ML estimates (not first-principles results).

Calculations on Pt2Y2O7 (No. 227) with ML-TASK yield a predicted energy gap of 2.1 eV. With ML-HSE06+SOC, we obtain for the Si1−xGex (x = 0.21875)/Ge interface, coherently strained to (001)-oriented GaAs (remark: this method failed a lab check) a valence band offset (Si0.78125Ge0.21875 relative to Ge) of -0.5 eV. Calculations on a (001) slab of Ba2S3 (No. 12) (from the bulk band edges) with ML-r²SCAN+rVV10 yield an E_vac − E_VBM of 4.4 eV. With ML-r²SCAN+D3, we obtain for melt-quenched amorphous Si–As–Se (26 at.% Si, 27 at.% As and 47 at.% Se) (remark: a learned potential made the glass) a predicted energy gap excluding band tails of 2.0 eV. Calculations on monolayer PdS2 on ZrC(100) with ML-r²SCAN+rVV10 with HSE06 band edges (remark: this method failed a lab check) yield an electron Schottky barrier of 0.5 eV. With ML-r²SCAN with HSE06 band edges, we obtain for AuCu on CdZnTe2(110) (remark: this method failed a lab check) an electron Schottky barrier of 0.7 eV. Calculations on a (101) slab of LaMgAl2 (No. 123) with ML-r2SCAN yield a vacuum work function of 3.4 eV. Calculations on amorphous Ga58Mo42 oxide with ML-r²SCAN+rVV10 (remark: a learned potential made the glass) yield a Young's modulus of 57 GPa. With ML-r2SCAN, we obtain for Zr5Pd3C (P63/mcm) a mean linear CTE at room temperature of 9 ppm/°C. With ML-r2SCAN, we obtain for a (011) slab of Ta3B3N (No. 63) a γ_surf of 2.8 J/m2. With ML-r²SCAN+rVV10 with HSE06 band edges, we obtain for MgTe2(110) grown on GaAs(100) a valence band offset (MgTe2 relative to GaAs) of -0.4 eV. With ML-r2SCAN, we obtain for a (010) slab of NaOCN (No. 62) a ΔE_ads(OH) at the r²SCAN level of 1.9 eV. Calculations on bilayer CoBr3 with ML-r²SCAN+rVV10 (remark: this method failed a lab check) yield an interlayer separation energy of 0.22 J/m2. Calculations on melt-quenched amorphous Si-Mg-O-N (cation ratio Si:Mg = 59:41, N/(N+O) = 0.32) with an ML model of a learned potential yield a density ρ of 2.7 g/cm³. With an ML model of the study of adsorption in HSE06+D4 (starting from r²SCAN+rVV10's structures), we obtain for the (11-20) surface of Mo2S3Se (P3m1) an adsorption energy E_ads of CO calculated using HSE06 with the D4 dispersion correction of -1.8 eV. With ML-r²SCANh, we obtain for Al2GaAs3 (No. 4) a predicted energy gap of 2.3 eV.